TiAl(101)/Si-terminated RuSi(111) (caesium chloride type); ML-r²SCAN+rVV10 (remark: this method failed a lab check); work of separation 3.46 J/m²
Pd(111)/AlN(112̄0) (wurtzite type); ML-r²SCAN+rVV10 (remark: this method failed a lab check); work of separation 2.29 J/m²
W(110)/TiSi(110) (FeB type); ML-r²SCAN+rVV10 (remark: this method failed a lab check); work of separation 4.13 J/m²
Sn(100)/ReO₃(110) (rhenium trioxide type); ML-r²SCAN+rVV10 (remark: this method failed a lab check); work of separation 0.63 J/m²
CuZn(110) on GaPO4(01−12) (berlinite structure); ML-r²SCAN+rVV10 (remark: this method failed a lab check); work of separation 0.72 J/m²
Ti(0001)/Sn-terminated Ti₂SnC(0001) (211 MAX type); ML-r²SCAN+rVV10 (remark: this method failed a lab check); work of separation 3.61 J/m²
Be(0001) on RuO2(110) (rutile structure); ML-r²SCAN+rVV10 (remark: this method failed a lab check); work of separation 3.28 J/m²
Sr(001) on Ta-ended Ta2B(001) (CuAl2 structure); ML-r²SCAN+rVV10 (remark: this method failed a lab check); work of separation 1.75 J/m²
CuPd(110) on Ta3N5(011) (pseudobrookite structure); ML-r²SCAN+rVV10 (remark: this method failed a lab check); work of separation 1.74 J/m²
Zn(0001)/HfO₂(100) (polar orthorhombic hafnia structure); ML-r²SCAN+rVV10 (remark: this method failed a lab check); work of separation 0.53 J/m²
Cr(110)/YPO₄(100) (zircon type); ML-r²SCAN+rVV10 (remark: this method failed a lab check); work of separation 1.10 J/m²
K(110)/Al₂O₃(112̄0) (corundum structure); ML-r²SCAN+rVV10 (remark: this method failed a lab check); work of separation 0.59 J/m²